Estimates, from a fitted model

For each compound: ML-estimated band gap [eV]; ML-estimated volume per atom [Å³/atom]
Na2Mo0.85V0.15O4 = 3.83 13.9
EuS₀.₈Se₀.₂ = 1.76 27
SrAg₂SnS₄ (I4̄2m, no. 121) = 1.59 24
SrLiAs₃O₉ = 4.99 13.0
InI₀.₀₅Cl₀.₉₅ = 2.39 30
YInSbClO₄ = 2.94 15.8
Rb2BaTa2Se11 = 1.60 30
NiZrN2 = 1.18 10.4
TmZn₃As₃ = 0.63 21
NaTbO₂ = 5.56 14.0
RhSbS₄ = 1.23 20
LiSbTe₀.₁₃Se₁.₈₇ = 0.77 24
CuGePS0.9O0.1 = 1.56 18.6
RbBa₂F₃.₆₉Br₁.₃₁ = 7.16 23
Bi₀.₂Sb₀.₈AsSe₃ = 1.19 26
N₁.₆₈C₄.₃₂Br₆ = 4.06 24